Estimates for ideal, clean interfaces

Q: What does ML-r2SCAN+rVV10 give for Fm-3m Pb(111) on Pna21 ZnCl2(010) (remark: this method failed a lab check: work of separation)?
A: The work of interfacial separation is 0.28 J/m^2.

Task: estimate the ML-r2SCAN+rVV10 result for tantalum phosphide (101) (I4_1md) on a boron subarsenide (10-11) (R-3m) substrate (remark: this method failed a lab check: work of separation).
Answer: work of interfacial separation 2.49 J/m^2

Q: What does ML-r2SCAN+rVV10 give for zirconium disilicide (001) (Cmcm) on a manganese arsenide (10-10) (P6_3/mmc) substrate?
A: The work of interfacial separation is 1.55 J/m^2.

Q: What does ML-r2SCAN+rVV10 give for a film of nickel monoaluminide (110) on carbon(110) (diamond type) (remark: this method failed its lab check)?
A: The work of separation (WoS) is 3.75 J/m^2.

Q: What does ML-r2SCAN+rVV10 give for divanadium carbide (010) (Pbcn) on a vanadium aluminum carbide (0001) (P6_3/mmc) substrate?
A: The work of interfacial separation is 5.18 J/m^2.

Task: estimate the ML-r2SCAN+rVV10 result for LaZn5(11-21) (P6/mmm) on a NbIr(101) (P4/mmm) substrate.
Answer: work of interfacial separation 3.11 J/m^2

Task: estimate the ML-r2SCAN+rVV10 result for P4/nmm LaSF(001) on Fd-3m ZnGa2O4(100).
Answer: work of interfacial separation 2.01 J/m^2

Q: What does ML-r2SCAN+rVV10 give for LaNi2(110) (Fd-3m) on a LaZn(100) (Pm-3m) substrate?
A: The work of interfacial separation is 2.62 J/m^2.

Q: What does ML-r2SCAN+rVV10 give for a film of scandium(0001) on molybdenum disilicide-type molybdenum disilicide (110) (remark: this method has passed no lab check, and failed one on pairs that react)?
A: The work of separation (WoS) is 3.49 J/m^2.

Task: estimate the ML-r2SCAN+rVV10 result for C2/m Nb2Se(001) on I41md NbP(001).
Answer: work of interfacial separation 3.14 J/m^2

Task: estimate the ML-r2SCAN+rVV10 result for YPt2(110) (Fd-3m) on a Nb5Te4(110) (I4/m) substrate.
Answer: work of interfacial separation 1.72 J/m^2

Q: What does ML-r2SCAN+rVV10 give for a film of chromium(110) on C40-type vanadium disilicide (0001) (remark: this method has passed no lab check, and failed one on pairs that react)?
A: The work of separation (WoS) is 4.71 J/m^2.

Task: estimate the ML-r2SCAN+rVV10 result for dinickel boride (101) (I4/mcm) on a tantalum hemicarbide (10-10) (P-3m1) substrate.
Answer: work of interfacial separation 6.07 J/m^2

Task: estimate the ML-r2SCAN+rVV10 result for ruthenium aluminide (110) (Pm-3m) on a MgCu2(100) (Fd-3m) substrate.
Answer: work of interfacial separation 3.22 J/m^2

Q: What does ML-r2SCAN+rVV10 give for Fm-3m Ni(110) on P42/nmc ZrO2(001) (remark: this method failed a lab check: work of separation)?
A: The work of interfacial separation is 1.77 J/m^2.

Task: estimate the ML-r2SCAN+rVV10 result for cadmium telluride (100) (F-43m) on a tin(IV) fluoride (001) (I4/mmm) substrate.
Answer: work of interfacial separation 0.18 J/m^2

Q: What does ML-r2SCAN+rVV10 give for dysprosium dihydride (111) (Fm-3m) on a ScPt3(111) (Pm-3m) substrate?
A: The work of interfacial separation is 2.98 J/m^2.

Task: estimate the ML-r2SCAN+rVV10 result for ZrPtGe(100) (Pnma) on an iridium(100) (Fm-3m) substrate.
Answer: work of interfacial separation 5.56 J/m^2

Task: estimate the ML-r2SCAN+rVV10 result for P63/mmc NiSb(10-10) on P63/mmc Pt2B(10-10).
Answer: work of interfacial separation 1.9 J/m^2

Task: estimate the ML-r2SCAN+rVV10 result for cobalt(0001) (P6_3/mmc) on a Sr2Ru3O10(100) (C2/m) substrate.
Answer: work of interfacial separation 1.96 J/m^2

Q: What does ML-r2SCAN+rVV10 give for tin(100) (I4_1/amd) on a LiGa(100) (Fd-3m) substrate?
A: The work of interfacial separation is 1.14 J/m^2.

Q: What does ML-r2SCAN+rVV10 give for zirconium dihydride (101) (I4/mmm) on a potassium hydride (100) (Fm-3m) substrate (remark: this method failed a lab check: work of separation)?
A: The work of interfacial separation is 0.58 J/m^2.

Q: What does ML-r2SCAN+rVV10 give for Au(001) on NaTaO3(120) (orthorhombic perovskite structure) (remark: this method failed a lab check: a work of adhesion's change between two substrates)?
A: The work of separation (WoS) is 0.59 J/m^2.

Task: estimate the ML-r2SCAN+rVV10 result for boron nitride (0001) (P6_3/mmc) on a selenium dioxide (100) (P4_2/mbc) substrate.
Answer: work of interfacial separation 0.25 J/m^2